Machine-learning estimates, not calculations

bixbyite In2O3 [Ia-3], complex of K in place of one In atom and Zn replacing an In atom by estimated HSE06 -> binding energy for K_In(-1) + Zn_In(-1) → K_In–Zn_In(-2) 0.48 eV
wurtzite GaN [P63mc], 1NN complex of the Lu-on-Ga substitution with an interstitial H atom by surrogate HSE06 -> binding energy (attraction positive) for Lu_Ga(0) + H_i(+1) → Lu_Ga–H_i(+1) 0.52 eV
bulk hexagonal BN, H interstitial immediately neighbouring the F_N substitutional defect by estimated HSE06 -> fixed-charge binding energy (q = -1) 1.22 eV
monoclinic ZrO2 [P21/c], extra, interstitial O atom beside Sb substituting for Zr by ML-predicted HSE06 -> binding energy (positive if they attract) (Sb_Zr(-1) + O_i(-2) → Sb_Zr–O_i(-3)) 0 eV
beta-Ga2O3, Mo_Ga substitutional defect and C on the O sublattice on neighbouring sites by ML-predicted HSE06 -> binding energy associated with C_O(-1) + Mo_Ga(0) → C_O–Mo_Ga(-1) 1.1 eV
wurtzite ZnO [P63mc], V_O-Fe_i pair by ML-HSE06 -> complex binding energy with E_F at the valence band's top -1.82 eV
zinc-blende GaAs [F-43m], Ca on Ga's site next to interstitial vanadium (V, which isn't a vacancy) by ML-hybrid DFT (HSE06) -> pair binding energy (> 0 is attractive) for neutral defects 1.7 eV
monoclinic HfO2, first-neighbour pair formed by a single Li interstitial and K on the Hf sublattice by ML-HSE06 -> defect-pair binding energy for K_Hf(+1) + Li_i(+1) → K_Hf–Li_i(+2) 0.14 eV
zinc-blende CdTe, P at a Te site beside Br in place of one Te atom by ML-predicted HSE06 -> binding energy (positive if they attract) (Fermi level at mid-gap) 0.38 eV
Si-I, Pd_Si-Pd_Si complex by estimated HSE06 -> binding energy (positive if they attract) (Pd_Si(0) + Pd_Si(0) → Pd_Si–Pd_Si(0)) 1.27 eV
HfZrO4 [Pc], Fe on the Hf site next to substitutional Ge on the Zr sublattice, an ordered alloy by ML-estimated HSE06 -> binding energy (positive if they attract) (Fermi level at the host's own trapped hole's level) 0.07 eV
α-Ge, one Mn atom in an interstitial position adjacent to Sn substituting for Ge by ML-estimated HSE06 -> binding energy (positive if they attract) (Sn_Ge(0) + Mn_i(+2) → Sn_Ge–Mn_i(+2)) 0.07 eV